Crystal & Symmetry & System & Method & Remark & Result \\
\hline
Ra$_{3}$SrS$_{4}$ & Cmmm, no. 65 & Ra$_{Sr}$, in the growth that favours it most & ML-r2SCAN+rVV10 with HSE06 band edges & further charges may be stable & formation energy with the Fermi level at midgap 0.07 eV \\
Zn2TaN3 & Cmc21 & interstitial H & an ML model of the study of a defect (r2SCAN, against HSE06's band edges) & further charges may be stable & defect formation energy E$_{f}$ (E$_{F}$ at midgap, most favorable chemical potentials) 1.01 eV \\
HgCdS$_{2}$ & P3m1, no. 156 & S$_{Cd}$, in the growth that favours it most & ML-r2SCAN+rVV10 with HSE06 band edges & further charges may be stable & formation energy with the Fermi level at midgap 1.69 eV \\
ZnCoAlO4 & P4122 & Cl on O's site, in the growth that favours it most & ML-r2SCAN with HSE06 band edges & further charges may be stable & formation energy with the Fermi level at midgap 2.40 eV \\
K$_{2}$ZnZrSe$_{3}$S & Cm, no. 8 & V$_{K}$, in the growth that favours it most & ML-r2SCAN+rVV10 with HSE06 band edges & further charges may be stable & formation energy with the Fermi level at midgap 0.42 eV \\
LaNbO$_{4}$ & I4$_{1}$/a, no. 88 & In$_{La}$, in the growth that favours it most & ML-r2SCAN with HSE06 band edges & further charges may be stable & formation energy with the Fermi level at midgap 0.97 eV \\
Mg$_{3}$O$_{2}$S & C2/m, no. 12 & Sb$_{S}$, in the growth that favours it most & ML-r2SCAN with HSE06 band edges & further charges may be stable & formation energy with the Fermi level at midgap 2.78 eV \\
Ag3VS4 & Pmn21 & interstitial Cs & an ML model of the study of a defect (r2SCAN, against HSE06's band edges) & further charges may be stable & defect formation energy E$_{f}$ (E$_{F}$ at midgap, most favorable chemical potentials) 2.05 eV \\
double perovskite Sr$_{2}$MgWO$_{6}$ & I4/m, no. 87 & Ag$_{Mg}$, in the growth that favours it most & ML-r2SCAN with HSE06 band edges & further charges may be stable & formation energy with the Fermi level at midgap 1.42 eV \\
In3AlP4 & P-43m & interstitial N & an ML model of the study of a defect (r2SCAN, against HSE06's band edges) & further charges may be stable & defect formation energy E$_{f}$ (E$_{F}$ at midgap, most favorable chemical potentials) 3.74 eV \\
Pt$_{3}$SiO$_{8}$ & Immm, no. 71 & V$_{Si}$, in the growth that favours it most & ML-r2SCAN with HSE06 band edges & further charges may be stable & formation energy with the Fermi level at midgap 4.50 eV \\
Ra$_{2}$HIO$_{6}$ & Cm, no. 8 & K$_{Ra}$, in the growth that favours it most & ML-r2SCAN with HSE06 band edges & further charges may be stable & formation energy with the Fermi level at midgap 0.32 eV \\
CdAl$_{2}$GeAs$_{4}$ & I$\bar{4}$2m, no. 121 & V$_{Cd}$, in the growth that favours it most & ML-r2SCAN with HSE06 band edges & further charges may be stable & formation energy with the Fermi level at midgap 1.33 eV \\
chalcopyrite BeGeAs$_{2}$ & - & Al$_{Ge}$, in the growth that favours it most & ML-r2SCAN with HSE06 band edges & further charges may be stable & formation energy with the Fermi level at midgap -0.20 eV \\
ZnGeAs$_{2}$ & I$\bar{4}$2d, no. 122 & Li$_{Zn}$, in the growth that favours it most & ML-r2SCAN with HSE06 band edges & further charges may be stable & formation energy with the Fermi level at midgap 0.23 eV \\
Cu2CdGeSe2S2 & Fmm2 & Ga on Ge's site, in the growth that favours it most & ML-r2SCAN with HSE06 band edges & further charges may be stable & formation energy with the Fermi level at midgap 0.45 eV \\